Surrogate-model predictions

With ML-HSE06, we obtain for the I_N-O_i complex in h-BN (P63/mmc) (remark: shallow levels aren't counted) a +1/0 thermodynamic level below the CBM of 3.16 eV.

With estimated HSE06, we obtain for the N_O-V_O complex in ferroelectric orthorhombic HfO2 (remark: shallow levels aren't counted) a 0/-1 thermodynamic level below the CBM of 1.91 eV.

With ML-predicted HSE06, we obtain for a nearest-neighbor pair of W replacing a Hf atom and Al replacing a Zr atom in HfZrO4 (Pc) (an ordered alloy) (remark: shallow levels aren't counted) a depth of the -4/-5 level below the CBM of 0.18 eV.

Calculations on a complex of substitutional Ca on the Al sublattice and an extra, interstitial Na atom in α-Al2O3 (R-3c) with ML-predicted HSE06 (remark: shallow levels aren't counted) yield a distance of the 0/-2 level below the conduction band of 0.2 eV.

With surrogate HSE06, we obtain for Ag on Si's site next to P on Si's site in zircon, ZrSiO4 (remark: shallow levels aren't counted) a E_C − ε(-2/-4) of 0.2 eV.

With ML-predicted HSE06, we obtain for Be at a Mo site paired with a S atom at an interstitial site in bulk 2H-MoS2 (remark: shallow levels aren't counted) an energy of the -1/-2 transition below the conduction band bottom of 0.2 eV.

With ML-HSE06, we obtain for one B atom in place of a host La atom directly beside substitutional Zr on the La site in hexagonal La2O3 (remark: shallow levels aren't counted) a depth of the +1/-1 level below the CBM of 0.75 eV.